Q: What does ML-r²SCAN give for CeNdCo4Si2Rh2 [I4/mmm]?
A: The ħω_p is 2.58 eV.